These calculated values have been blurred a little, so none is exact

Crystal	Space group	System	Theory	Result
ZnGaInO4	No. 10	tungsten-on-indium substitution neighboring a fluorine-on-oxygen substitution (W(In)–F(O)), modeled as an ordered alloy	approximate HSE06 hybrid DFT	complex binding energy ((F(O)-W(In))³⁺ from F(O)⁺ + W(In)²⁺, positive = bound) -0.3 eV
monoclinic Ga2O3	-	sulfur-on-oxygen substitution neighboring a chlorine-on-oxygen substitution (S(O)–Cl(O))	approximate HSE06 hybrid DFT	complex binding energy ((Cl(O)-S(O))⁺ from Cl(O)⁺ + S(O)⁰, positive = bound) -0.1 eV